Q: What does ML-r2SCAN meta-GGA give for a neutral N vacancy in Y3W2N6 (I4/mmm) (N-rich)?
A: The energy of formation is 2.21 eV.

Q: What does ML-r2SCAN meta-GGA give for a neutral oxygen-site vacancy ($\mathrm{V_{O}}$) in scheelite LaNbO$_{4}$ (O-rich)?
A: The energy of formation is 6.29 eV.

Q: What does ML-r2SCAN meta-GGA give for a neutral selenium-site vacancy ($\mathrm{V_{Se}}$) in Sc$_{5}$Sb$_{3}$Se (P6$_{3}$/mcm) (Se-rich)?
A: The energy of formation is 3.31 eV.

Q: What does ML-r2SCAN meta-GGA give for a neutral strontium-site vacancy ($\mathrm{V_{Sr}}$) in Sr$_{2}$WO$_{5}$ (Pnma) (Sr-rich)?
A: The energy of formation is 9.12 eV.

Task: estimate the ML-r2SCAN meta-GGA result for a neutral gold-site vacancy ($\mathrm{V_{Au}}$) in CuAu$_{3}$Ge (P2$_{1}$/m) (Au-rich).
Answer: energy of formation 0.26 eV

Q: What does ML-r2SCAN meta-GGA give for a neutral sulfur-site vacancy ($\mathrm{V_{S}}$) in NaSr$_{3}$SiS$_{3}$ (I-43m) (S-rich)?
A: The energy of formation is 5.12 eV.

Q: What does ML-r2SCAN+rVV10 give for a neutral phosphorus-site vacancy ($\mathrm{V_{P}}$) in P$_{5}$Pt$_{7}$ (C2/m) (P-rich)?
A: The energy of formation is 1.39 eV.

Task: estimate the ML-r2SCAN meta-GGA result for a neutral O vacancy in V3SbO4(AsO4)4 (P4) (O-rich).
Answer: energy of formation 1.64 eV